# Approximate values from a learned model for real and hypothetical materials (not simulated directly)

formula & space group & case & theory & remark & result \\
\hline
Al$_{2}$O$_{6}$Te & No. 74 & (101) slab & ML-r2SCAN+U & - & surface energy 1.24 J/m² \\
GeS$_{4}$Zn$_{3}$ & No. 121 & (102) slab & ML-r²SCAN & - & surface energy 0.34 J/m² \\
amorphous AlLaHfYO$_{x}$N$_{y}$ (Al:La:Hf:Y = 70:14:10:6, O:N = 77:23) & - & - & ML-r²SCAN & a learned potential made the glass & static dielectric constant 13.5 \\
amorphous Ge$_{0.2}$As$_{0.23}$Te$_{0.57}$ & - & - & ML-r2SCAN+rVV10 & a learned potential made the glass & Young's modulus 20.7 GPa \\
NH$_{4}$Si(Fe$_{2}$O$_{4}$)$_{2}$·2H$_{2}$O & No. 181 & - & ML-r2SCAN+U+rVV10 & - & bulk modulus 89 GPa \\
ScNiRh2B & P4/mmm & - & ML-r²SCAN & - & estimated band gap 0.00 eV \\
Co$_{0.94}$Hf$_{0.05}$P$_{0.01}$ glass & - & - & ML-r²SCAN & a learned potential made the glass & formation energy 0.05 eV/atom \\
AgAlCu$_{4}$Ga$_{2}$Zn$_{2}$ & No. 59 & - & ML-r2SCAN+rVV10 & - & shear modulus 46.8 GPa \\
Rb10Te4Se & I4/m & (121) surface & ML-r2SCAN+rVV10 & - & surface energy 0.27 J/m² \\
AsCdRbS$_{3}$ & No. 31 & (110) slab & ML-r2SCAN+rVV10 & - & surface energy 0.38 J/m² \\
amorphous Pb$_{0.72}$Y$_{0.17}$Si$_{0.11}$O$_{1.195}$ & - & - & ML-r2SCAN+rVV10 & a learned potential made the glass & density 7.29 g/cm³ \\
Fe8Co15PdSn8 & F-43m & - & ML-r²SCAN & - & bulk modulus 172 GPa \\
Ce$_{4}$HfN$_{8}$Sr$_{2}$ & No. 139 & - & ML-r²SCAN & - & estimated band gap 1.09 eV \\
Mg (0001)/SnS$_{2}$ monolayer contact & - & - & ML-r2SCAN+rVV10 with HSE06 band edges & this method failed a lab check & electron barrier 0.50 eV \\
amorphous Ti$_{0.15}$As$_{0.32}$Se$_{0.53}$ & - & - & ML-r2SCAN+D3 & a learned potential made the glass & estimated gap without tail states 1.50 eV \\
GaAsSe & R-3m & interstitial H & an ML model of the study of a defect (r2SCAN+rVV10, against HSE06's band edges) & further charges may be stable & defect's formation energy in mid-gap, under the growth that favours it 1.33 eV \\
Gd$_{2}$KMn$_{2}$Te$_{6}$Tl & No. 88 & Mn vacancy & ML-r2SCAN+rVV10 with HSE06 band edges & further charges may be stable & transition level above valence band (0/-1) 0.30 eV \\
Y & Fm-3m & dilute Co solute & ML-r²SCAN & - & heat of solution from its element 0.87 eV \\
CoS$_{4}$SnSr$_{2}$ & No. 7 & - & ML-r2SCAN and PBEsol+U & - & static dielectric constant 15.5 \\
K2Li12Te7 & P-3 & (2-1-12) surface, from the bulk band edges & ML-r2SCAN+rVV10 & - & ionization energy 4.53 eV \\
Au$_{3}$ClSe & No. 194 & - & ML-r2SCAN+rVV10 & - & formation energy -0.02 eV per atom \\
Ag$_{5}$AsS$_{5}$ & No. 12 & (010) slab & ML-r2SCAN+rVV10 & - & work function 5.25 eV \\
La3Se4O16F & P-1 & F on O's site & ML-HSE06 & further charges may be stable & transition level above valence band (+1/0) 2.71 eV \\
GeMgSe$_{3}$ & No. 11 & (11$\bar{2}$) slab, from the bulk band edges & ML-r2SCAN+rVV10 & - & ionization energy 5.81 eV \\
Ga$_{0.875}$Al$_{0.125}$As/In$_{0.5}$Ga$_{0.5}$As$_{0.0625}$P$_{0.9375}$ heterostructure grown on GaAs(001) & - & - & ML-HSE06 + SOC & this method failed a lab check & hole barrier from the first layer into the second 0.35 eV \\
AcPb & I41/amd & - & ML-r²SCAN & - & estimated band gap 0.00 eV \\
La$_{3}$N$_{2}$ & No. 12 & neutral N vacancy, N-rich & ML-r²SCAN & - & formation energy 3.70 eV \\
YSn$_{3}$–c-BN (001) interface & - & - & ML-r2SCAN with HSE06 band edges & this method failed a lab check & electron barrier 3.46 eV \\
AgCu2TaS4 & P-42m & - & ML-r²SCAN & - & static dielectric constant 5.56 \\
largely disordered Al on ZrO$_{2}$ & - & - & ML-r²SCAN & a learned potential made the glass; this method failed a lab check & effective work function 3.63 eV \\
Zn3BeS4 & I-42m & (001) surface, from the bulk band edges & ML-HSE06 & - & ionization energy 6.29 eV \\
Cu$_{3}$Dy$_{3}$P$_{4}$ & No. 220 & - & ML-r²SCAN & - & shear modulus 68 GPa \\